Estimated by a model fitted to DFT

La2O3 (space group P-3m1), Nb migration by the interstitial mechanism, hexagonal, charge +5 / estimated HSE06 hybrid DFT / migration barrier 1.59 eV
wurtzite zinc(II) oxide (space group P63mc, #186), H_i diffusion, q=-1 / estimated r2SCAN meta-GGA / migration barrier 1.02 eV
bulk 2H-tungsten diselenide (space group P63/mmc, #194), Ti_i diffusion, q=0 / surrogate r2SCAN meta-GGA / migration barrier 1.54 eV
monoclinic hafnium dioxide (space group P21/c, #14), Fe_i diffusion, q=0 / ML-predicted r2SCAN meta-GGA / migration barrier 2.34 eV
C (space group Fd-3m), Ti migration by the interstitial mechanism, diamond-cubic, charge +4 / estimated r2SCAN meta-GGA / migration barrier 2.59 eV
MgO (space group Fm-3m), Fe migration by the interstitial mechanism, rock-salt, charge +3 / ML-r2SCAN meta-GGA / migration barrier 0.81 eV
zinc-blende gallium(III) arsenide (space group F-43m, #216), Zr_i diffusion, q=0 / ML-estimated r2SCAN meta-GGA / migration barrier 1.62 eV
zinc-blende indium(III) phosphide (space group F-43m, #216), W_i diffusion, q=+3 / estimated r2SCAN meta-GGA / migration barrier 1.73 eV